Approximate values from a learned model for real and hypothetical materials

With ML-r2SCAN+D3, we obtain for glassy Ge16Al13As71 (remark: a learned potential made the glass) an estimated band gap (tail states excluded) of 1.62 eV.
Calculations on a (001) slab of RbHg (space group #2) with ML-r²SCAN yield a vacuum work function of 1.89 eV.